monoclinic CaLa₉SbP₉ in C2/m, no. 12
functional: ML-DFT-HSE06
estimated bandgap: 0.00 eV

1L GaSe supported on Ta₂Se
functional: ML-r2SCAN+rVV10
unrelaxed work of separation W_sep: 0.28 J m⁻²

trigonal BaZn₂P₂ in P3̄m1, no. 164
functional: ML-DFT-r2SCAN
static k value: 19.6

orthorhombic Hf₂Cu₃Zn₅ in Ibam, no. 72
functional: ML-DFT-r2SCAN
free-carrier plasma frequency: 4.09 eV

melt-quenched amorphous As₂₆Ge₇Se₄₅Te₂₂
functional: an ML model of a learned potential
dens.: 4.56 g/cc

monolayer MoS2 on Cu3Au(111)
functional: ML-r2SCAN+rVV10 with HSE06 band edges
remark: this method failed a lab check
electron Schottky barrier: 0.50 eV

monoclinic PbZn₁₁Se₁₂ in C2, no. 5
functional: ML-r2SCAN+rVV10
bulk modulus B: 62 GPa

monoclinic C₅H₅N₅O₅ in C2/c, no. 15
functional: ML-r2SCAN+rVV10
CBM effective mass: 4.3 m_e